Surrogate-model predictions

ML-estimated r2SCAN+rVV10 gives Y$_{4}$C$_{5}$ (100) on a LaOS (110) substrate (remark: this method failed a lab check: work of separation) a work of separation of 1.9 J/m². ML-estimated r2SCAN+rVV10 gives F-43m ZnSe(110) on P3121 Se(10-10) a work of separation of 0.2 J/m². ML-estimated r2SCAN+rVV10 predicts that ZrAl$_{3}$ (001) on a MnPt (101) substrate has a work of separation of 3.4 J/m². ML-estimated r2SCAN+rVV10 gives Fd-3m LaNi2(111) on Pm-3m YZn(100) a work of separation of 2.5 J/m². ML-estimated r2SCAN+rVV10 gives Ti$_{2}$InN (10$\bar{1}$0) on a cubic GaN (110) substrate (remark: this method failed a lab check: work of separation) a work of separation of 1.8 J/m². ML-estimated r2SCAN+rVV10 gives TiH$_{2}$ (101) on a Fe$_{3}$Al$_{2}$Si$_{3}$ (001) substrate (remark: this method failed a lab check: work of separation) a work of separation of 2.5 J/m². ML-estimated r2SCAN+rVV10 predicts that Nd (0001) on a Bi (0001) substrate has a work of separation of 1.6 J/m². ML-estimated r2SCAN+rVV10 predicts that Pm-3m CuAu3(110) on Fm-3m Ag(100) has a work of separation of 2.5 J/m². ML-estimated r2SCAN+rVV10 predicts that Nb$_{2}$Se$_{3}$ (10$\bar{1}$) on a TaO$_{2}$ (110) substrate has a work of separation of 0.6 J/m². ML-estimated r2SCAN+rVV10 predicts that Rh (111) on a SrSi$_{6}$N$_{8}$ (010) substrate (remark: this method failed a lab check: work of separation) has a work of separation of 3 J/m². ML-estimated r2SCAN+rVV10 predicts that ZnCl$_{2}$ (010) on a MgF$_{2}$ (110) substrate has a work of separation of 0.6 J/m². ML-estimated r2SCAN+rVV10 predicts that TaN (10$\bar{1}$0) [P$\bar{6}$m2] on a Cu$_{2}$ZnSiTe$_{4}$ (110) substrate (remark: this method failed a lab check: work of separation) has a work of separation of 0.7 J/m². ML-estimated r2SCAN+rVV10 gives HfRu (110) on a Rh (111) substrate a work of separation of 5.1 J/m². ML-estimated r2SCAN+rVV10 gives P213 RhSi(111) on Fm-3m DyH2(111) a work of separation of 3 J/m². ML-estimated r2SCAN+rVV10 predicts that PtSe$_{2}$ (0001) on a TaGe$_{2}$ (10$\bar{1}$0) substrate has a work of separation of 1.3 J/m². ML-estimated r2SCAN+rVV10 predicts that Pnma IrSi(011) on R-3m RbErS2(0001) (remark: this method failed a lab check: work of separation) has a work of separation of 0.3 J/m². ML-estimated r2SCAN+rVV10 gives RuO$_{2}$ (101) on a TiAl (001) substrate a work of separation of 6.7 J/m². ML-estimated r2SCAN+rVV10 gives TaO$_{2}$ (100) on a LiNbO$_{2}$ (0001) substrate (remark: this method failed a lab check: work of separation) a work of separation of 1.1 J/m². ML-estimated r2SCAN+rVV10 gives RuIn$_{3}$ (001) on an AgTaF$_{6}$ (001) substrate a work of separation of 1.3 J/m². ML-estimated r2SCAN+rVV10 gives Pm-3m HfIr3(111) on P63/m Ti3Se4(10-10) a work of separation of 2.5 J/m². ML-estimated r2SCAN+rVV10 predicts that Fd-3m Gd2Sn2O7(110) on F-43m CdSe(110) has a work of separation of 0.5 J/m². ML-estimated r2SCAN+rVV10 gives Pt (110) on a Na (111) substrate a work of separation of 2.6 J/m². ML-estimated r2SCAN+rVV10 gives CoAl (100) on a ZrPtGe (101) substrate a work of separation of 4.8 J/m². ML-estimated r2SCAN+rVV10 gives Hf$_{5}$Si$_{3}$ (0001) on a LaRh (010) substrate a work of separation of 2.3 J/m². ML-estimated r2SCAN+rVV10 gives LaRu$_{2}$ (100) on an As (0001) substrate a work of separation of 1.9 J/m². ML-estimated r2SCAN+rVV10 gives Pt (111) on a Ta-terminated tungsten carbide-structured TaN (10$\bar{1}$2) substrate (remark: this method has passed no lab check, and failed one on pairs that react) a work of separation of 5.6 J/m². ML-estimated r2SCAN+rVV10 gives NbP (101) on a NaYS$_{2}$ (0001) substrate (remark: this method failed a lab check: work of separation) a work of separation of 0.4 J/m². ML-estimated r2SCAN+rVV10 predicts that SiO$_{2}$ (101) [P4$_{3}$2$_{1}$2] on a KF (100) substrate has a work of separation of 1 J/m². ML-estimated r2SCAN+rVV10 gives Cu$_{3}$Al (021) on a Ba$_{2}$PbO$_{4}$ (001) substrate (remark: this method failed a lab check: work of separation) a work of separation of 1.7 J/m². ML-estimated r2SCAN+rVV10 gives P-6m2 TaN(10-10) on P63/mmc ScTe(10-11) a work of separation of 1.7 J/m². ML-estimated r2SCAN+rVV10 predicts that Ir (111) on an IrF$_{3}$ (10$\bar{1}$4) substrate (remark: this method failed a lab check: work of separation) has a work of separation of 2.7 J/m². ML-estimated r2SCAN+rVV10 predicts that KI (100) on a MnTe (0001) substrate has a work of separation of 0.2 J/m².